Rough figures, taken from calculations and perturbed at random

SiC (F-43m), interstitial N atoms with charge +1, 3C, unpaired electrons: 2 by approximate HSE06 (remark: If the spin changes on the way, to 0 unpaired electrons, the barrier in r2SCAN could be as low as 1.42 eV; If the spin changes on the way, to 0 unpaired electrons, the barrier in HSE06 could be as low as 1.19 eV) → migration enthalpy (in all three dimensions) 2.87 eV
ZrSiO4 (I41/amd), C_O–V_O pair [-2], zircon-type by approximate r2SCAN → hopping barrier for long-range diffusion (in all three dimensions) 3.31 eV
HfO2, interstitial S carrying total charge +2, polar orthorhombic by approximate r2SCAN → migration barrier (along [0 0 1]) 1.19 eV
Al (Fm-3m), niobium migration by the vacancy mechanism, fcc, on Al's site, paired with a vacancy of Al by approximate r2SCAN → hopping barrier for long-range diffusion (in all three dimensions) 2.12 eV
fluorite CaF2, substitutional In on the Ca sublattice diffusing with a Ca vacancy in charge state -1 by approximate HSE06 → migration enthalpy (in all three dimensions) 2.86 eV
Si2N2O (Cmc21), migration of interstitial K, orthorhombic, charge +1 by approximate r2SCAN → long-range migration barrier (along [0 0 1]) 0.47 eV
WSe2, substitutional Cl on the Se sublattice diffusing with a Se vacancy in charge state +1, bulk 2H by approximate HSE06 → migration enthalpy (within the (0 0 1) plane) 3.3 eV